Estimates for ideal, clean interfaces

| Compound | Method | Remark | Separation work [J m-2] |
|---|---|---|---|
| orthorhombic ScSi (010)/tetragonal MgSiAs2 (110) junction | surrogate r²SCAN+rVV10 | this method failed a lab check: work of separation | 1.52 |